formula; theory; remark; threshold shift [V]
amorphous SiO2/HfO2 with an oxide layer of 75% Al and 25% Sn; ML-r2SCAN; "a learned potential made the glass; this method failed a lab check; the HfO2 is largely crystalline"; 0.09
a-SiO2/a-HfO2 heterostructure with a ternary oxide interlayer of 50 cation% Ga and 50 cation% Tm; ML-r2SCAN; "a learned potential made the glass; this method failed a lab check; the HfO2 is largely crystalline"; -0.08
amorphous SiO2/HfO2 with an oxide layer of 75% Ta and 25% Dy; ML-r2SCAN; "a learned potential made the glass; this method failed a lab check; the HfO2 is largely crystalline"; -0.15
amorphous SiO2/HfO2 with an oxide layer of 75% Sr and 25% Nd; ML-r2SCAN; "a learned potential made the glass; this method failed a lab check; the HfO2 is largely crystalline"; -1.04
a-SiO2/(Lu,Gd)Ox/a-HfO2 (interlayer with Lu:Gd = 50:50 and 3.6×10¹⁴ cations cm⁻²); ML-r2SCAN; "a learned potential made the glass; this method failed a lab check; the HfO2 is largely crystalline"; -0.34
a-SiO2/(W,Yb)Ox/a-HfO2 (interlayer with W:Yb = 50:50 and 10.9×10¹⁴ cations cm⁻²); ML-r2SCAN; "a learned potential made the glass; this method failed a lab check; the HfO2 is largely crystalline"; -0.10
a-SiO2/a-HfO2 heterostructure with a ternary oxide interlayer of 75 cation% Eu and 25 cation% Lu; ML-r2SCAN; "a learned potential made the glass; this method failed a lab check; the HfO2 is largely crystalline"; -0.38
a-SiO2/a-HfO2 heterostructure with a ternary oxide interlayer of 50 cation% In and 50 cation% Y; ML-r2SCAN; "a learned potential made the glass; this method failed a lab check; the HfO2 is largely crystalline"; -0.26
amorphous SiO2/HfO2 with an oxide layer of 50% Ce and 50% Yb, at 10.9×10¹⁴ cations/cm²; ML-r2SCAN; "a learned potential made the glass; this method failed a lab check; the HfO2 is largely crystalline"; -0.34
a-SiO2/a-HfO2 heterostructure with a ternary oxide interlayer of 75 cation% Ta and 25 cation% Tc; ML-r2SCAN; "a learned potential made the glass; this method failed a lab check; the HfO2 is largely crystalline"; -0.32
a-SiO2/a-HfO2 heterostructure with a ternary oxide interlayer of 50 cation% Ca and 50 cation% Tm; ML-r2SCAN; "a learned potential made the glass; this method failed a lab check; the HfO2 is largely crystalline"; -0.60
a-SiO2/a-HfO2 heterostructure with a ternary oxide interlayer of 75 cation% Y and 25 cation% Be; ML-r2SCAN; "a learned potential made the glass; this method failed a lab check; the HfO2 is largely crystalline"; -0.30